Approximate values: calculated results with some random noise added.

Going by approximate r²SCAN, the migration energy (Em) parallel to [0 1 0] for Ag hopping between interstitial positions in monoclinic Ga2O3 (C2/m, β-phase, singly positive) should be about 0.3 eV.
Result for a Ga-for-Ti substitution in rutile TiO2 (remark: sensitive to the host's soft mode), approximate HSE level, ε(0/-1) − Ev: about 0.2 eV.
This section concerns S_As at the Al0.5Ga0.5As/GaAs(001) interface (1.56×10¹⁴ per cm²), whose ΔE_seg (Al0.5Ga0.5As bulk → interface) in approximate HSE is about 0.0 eV.
Density functional theory with approximate r²SCAN+rVV10 puts the energy per unit area to separate the interface into unrelaxed slabs for 1L-MoSSe (Se side down) supported on Ti(0001) at 1.59 J/m^2.
If approximate r²SCAN+rVV10 is used for Co(100) (Fm-3m) on a ZnSe(100) (F-43m) substrate (remark: this method failed a lab check: work of separation), the resulting work of interfacial separation is about 2.7 J/m^2.
With exchange and correlation described by approximate r²SCAN, the upper bound to the energy barrier for migration in three dimensions for Pd hopping between interstitial positions in tetragonal TiO2 (P4_2/mnm, rutile, doubly positive) is 1.13 eV.
